compound & functional & remark & formation energy [eV/atom] \\
\hline
amorphous 60ZnO·40SiO$_{2}$ & ML-r²SCAN+rVV10 & a learned potential made the glass & -2.26 \\
amorphous 43.4WO$_{3}$·20.5In$_{2}$O$_{3}$·36.1SnO$_{2}$ & ML-r²SCAN+rVV10 & a learned potential made the glass & -1.98 \\
amorphous Si$_{39}$C$_{16}$N$_{34}$H$_{11}$ (mass density 2.019 g cm⁻³) & ML-r²SCAN+rVV10 & a learned potential made the glass & -0.46 \\
amorphous 56MgO·44HfO$_{2}$ & ML-r²SCAN+rVV10 & a learned potential made the glass & -3.35 \\
amorphous C$_{85}$H$_{15}$ (mass density 2.165 g cm⁻³) & ML-r²SCAN+rVV10 & a learned potential made the glass & 0.44 \\
amorphous 84.7SiO$_{2}$·13.3ZrO$_{2}$·2B$_{2}$O$_{3}$ & ML-r²SCAN+rVV10 & a learned potential made the glass & -3.03 \\
amorphous 82.9ZnO·13.5GeO$_{2}$·3.6Ga$_{2}$O$_{3}$ & ML-r²SCAN+rVV10 & a learned potential made the glass & -1.63 \\
amorphous Sn78Zn16Ga6 oxide & ML-r²SCAN+rVV10 & a learned potential made the glass & -1.73 \\
Co$_{81}$B$_{13}$C$_{6}$ glass & ML-r²SCAN & a learned potential made the glass & 0.12 \\
amorphous 73.4HfO$_{2}$·18.4Na$_{2}$O·8.2Ga$_{2}$O$_{3}$ & ML-r²SCAN+rVV10 & a learned potential made the glass & -3.22 \\
amorphous Ta47Bi34Cu19 oxide & ML-r²SCAN+rVV10 & a learned potential made the glass & -2.32 \\
amorphous Fe64B33Si3 & ML-r²SCAN & a learned potential made the glass & -0.04 \\
amorphous Nb56Y29La15 oxide & ML-r²SCAN+rVV10 & a learned potential made the glass & -3.31 \\
amorphous 37.1Al$_{2}$O$_{3}$·24.2Sc$_{2}$O$_{3}$·38.7SiO$_{2}$ & ML-r²SCAN+rVV10 & a learned potential made the glass & -3.31 \\
Hf$_{58}$W$_{42}$ glass & ML-r²SCAN+rVV10 & a learned potential made the glass & 0.20 \\
amorphous 78.5HfO$_{2}$·10.5Nb$_{2}$O$_{5}$·11SrO & ML-r²SCAN+rVV10 & a learned potential made the glass & -3.54 \\
amorphous W47Si20Se19Zn14 oxide & ML-r²SCAN+rVV10 & a learned potential made the glass & -2.14 \\
Fe$_{45}$Cr$_{21}$Zr$_{19}$P$_{15}$ glass & ML-r²SCAN & a learned potential made the glass & -0.12 \\
amorphous Ge44Si7Se29Al20 & ML-r²SCAN+rVV10 & a learned potential made the glass & -0.30 \\
amorphous W$_{0.88}$Hf$_{0.12}$O$_{1.18}$N$_{1.133}$ & ML-r²SCAN+rVV10 & a learned potential made the glass & -1.53 \\
amorphous Si53Nb29O18 oxide & ML-r²SCAN+rVV10 & a learned potential made the glass & -2.89 \\
W$_{70}$Co$_{8}$B$_{22}$ glass & ML-r²SCAN & a learned potential made the glass & 0.17 \\
amorphous Co$_{45}$Si$_{21}$P$_{34}$ & ML-r²SCAN & a learned potential made the glass & -0.26 \\
amorphous Ti56Zr24Fe20 oxide & ML-r²SCAN+rVV10 & a learned potential made the glass & -3.21 \\
amorphous Zn28Sn28In27Ga17 oxide & ML-r²SCAN+rVV10 & a learned potential made the glass & -1.76 \\
W$_{47}$Pb$_{26}$Si$_{8}$B$_{19}$ glass & ML-r²SCAN & a learned potential made the glass & 0.31 \\
Fe$_{53}$Ni$_{11}$Nb$_{4}$B$_{32}$ glass & ML-r²SCAN & a learned potential made the glass & -0.05 \\
amorphous In$_{45}$P$_{10}$Te$_{45}$ & ML-r²SCAN+rVV10 & a learned potential made the glass & -0.26 \\
amorphous Fe$_{55}$Zr$_{40}$O$_{5}$ (mass density 2.287 g cm⁻³) & ML-r²SCAN+rVV10 & a learned potential made the glass & -0.10 \\
amorphous 82HfO$_{2}$·18GeO$_{2}$ & ML-r²SCAN+rVV10 & a learned potential made the glass & -3.37 \\
amorphous Si67Al21Zr12 oxynitride with 28% N & ML-r²SCAN+rVV10 & a learned potential made the glass & -2.48 \\
amorphous B73Si27 & ML-r²SCAN & a learned potential made the glass & 0.17 \\